Neural-network predictions for known or invented materials:

Task: estimate the ML-r²SCAN+rVV10 result for PdSeS [C2/m] (at 300 K).
Answer: frequency below which heat is carried (50%) 59.7 cm-1

Q: What does ML-GGA-PBEsol give for chromium tin carbide (CrSn4C4) [P21/m]?
A: The lead of parallel spins over the best other order is -5 meV per magnetic atom.

Task: estimate the ML-r²SCAN+rVV10 shifted to the HSE06 gap result for rubidium uranium tantalum sulfide (RbUTaS6) [P312].
Answer: efficiency of an ideal solar cell 0.5 μm thick by direct absorption 19.9 %

Q: What does ML-r²SCAN+rVV10 give for barium calcium oxide (Ba8Ca5O10) [P63/mmc]?
A: The volume is 21.8 Å³ per atom.

Q: What does ML-r²SCAN+U give for potassium manganese oxide (K2MnO2) [C2/c]?
A: The log moment slope with log volume is 0.10.

Task: estimate the ML-r²SCAN result for sodium lutetium titanium silicide (Na2Lu2TiSi8) [Cmcm].
Answer: width of hyperbolic range 0.001 eV

Task: estimate the ML-r²SCAN result for the Ti-Ru-Al compound Ti6Ru7Al16 [Fm-3m].
Answer: spin polarisation at Fermi level 4 %

Task: estimate the ML-r²SCAN result for the Pt-Ag-Sc compound Pt2AgSc [R-3m].
Answer: states at Fermi level with spin-orbit coupling 0.350 per eV per atom

Task: estimate the ML-r²SCAN+rVV10 with HSE06 band edges result for hydrogen in an interstitial position in hafnium triselenide [P21/m] (in the growth limit that most favours this defect) (remark: further charges may be stable).
Answer: formation energy with Fermi level at valence band top (charge -1) 2.25 eV

Q: What does ML-r²SCAN+rVV10 give for Sr2Zn2SbAsO [I4mm]?
A: The vibrational free energy (100 K) is 23.5 meV/atom.

Task: estimate the ML-r²SCAN result for zirconium tantalum nitride (Zr4TaN2) [Cmcm].
Answer: elastic constant (C12) 129 GPa

Task: estimate the ML-r²SCAN result for TaRuRhAl [Pmmm].
Answer: Debye temperature 392 K

Task: estimate the ML-r²SCAN result for the Ti-Cd-Ga-Au compound Ti5Cd9Ga4Au5 [P4/mmm].
Answer: cohesive energy 2.92 eV/atom

Q: What does ML-r²SCAN give for the Hf-Sn compound HfSn8 [I4/mmm]?
A: The interband ε2 (1.5 eV) is 48.2.

Q: What does ML-HSE give for Er(OH)S [P21/m] (remark: 4f levels left out)?
A: The estimated least direct gap is 4.07 eV.

Q: What does ML-r²SCAN give for tungsten cobalt silicide (WCo5Si) [F-43m]?
A: The lowest plasmon is 20.2 eV.